rhombohedral CdGaAsSe (space group R3m), La_Ga, at the allowed chemical potentials that minimize its formation energy / ML-r2SCAN+rVV10 with HSE06 band edges (remark: further charges may be stable) / formation energy with Fermi level at valence band top (charge -1) 4.03 eV